Machine-learning estimates, not calculations

aluminum nitride, Si_Al-W_Al complex by estimated HSE06 (remark: shallow levels aren't counted) => (+1/0) level relative to the valence band maximum 4.32 eV
β-silicon nitride [P6_3/m], B_Si-C_Si complex by surrogate HSE06 (remark: shallow levels aren't counted) => (+1/0) level relative to the valence band maximum 0.42 eV
wurtzite GaN [P63mc], Hf on Ga's site next to interstitial Ga by ML-predicted HSE06 => binding energy (> 0 is attractive) for Hf_Ga (q = +1) + Ga_i (q = +1) ⇌ (Hf_Ga-Ga_i) (q = +2) -0.09 eV
monoclinic HfO2 [P21/c], Mo on Hf's site next to Si on Hf's site by surrogate HSE06 (remark: shallow levels aren't counted) => (−1/−2) level relative to the valence band maximum 4.85 eV
Si2N2O [Cmc21], interstitial H next to interstitial Ni by estimated HSE06 => binding energy (> 0 is attractive) for H_i (q = -1) + Ni_i (q = 0) ⇌ (H_i-Ni_i) (q = -1) 0.67 eV
zincblende boron nitride, C_N-Sc_B complex by ML-estimated HSE06 (remark: shallow levels aren't counted) => (0/−1) level relative to the valence band maximum 1.61 eV
monoclinic gallium oxide, Ga_O-Li_i complex by ML-HSE06 (remark: shallow levels aren't counted) => (+6/+4) level relative to the valence band maximum 1.21 eV
monoclinic ZrO2 [P21/c], Ga on Zr's site next to interstitial Cl by ML-HSE06 => binding energy (> 0 is attractive) for Ga_Zr (q = 0) + Cl_i (q = +2) ⇌ (Ga_Zr-Cl_i) (q = +2) 1.61 eV
alpha-quartz silica [P3_221], P_Si-Na_i complex by estimated HSE06 => binding energy (> 0 is attractive) for Fermi energy at the valence band edge -1.29 eV
3C-silicon carbide [F-43m], Ag_Si-Sc_Si complex by estimated HSE06 => binding energy (> 0 is attractive) for Ag_Si (q = -2) + Sc_Si (q = -1) ⇌ (Ag_Si-Sc_Si) (q = -3) -0.63 eV
zinc telluride, W diffusing interstitially, q = +2 by ML-predicted HSE06 => migration barrier 1.27 eV
gallium arsenide, Sc_Ga-Si_As complex by surrogate HSE06 => binding energy (> 0 is attractive) for Sc_Ga (q = 0) + Si_As (q = -1) + h⁺ ⇌ (Sc_Ga-Si_As) (q = 0) 0.04 eV
zinc-blende SiGe [F-43m], Lu on Ge's site next to a vacancy of Ge, an ordered alloy by ML-estimated HSE06 (remark: shallow levels aren't counted) => (+1/0) level relative to the valence band maximum 0.2 eV
cubic diamond (carbon), B_C-N_i complex by estimated HSE06 (remark: shallow levels aren't counted) => (−1/−2) level relative to the valence band maximum 4.53 eV
θ-alumina, Fe diffusing interstitially, q = 0 by ML-HSE06 => migration barrier 0.18 eV
2H-molybdenum disulfide, Si_Mo-Y_Mo complex by ML-estimated HSE06 => binding energy (> 0 is attractive) for Si_Mo (q = -1) + Y_Mo (q = -1) ⇌ (Si_Mo-Y_Mo) (q = -2) 0.36 eV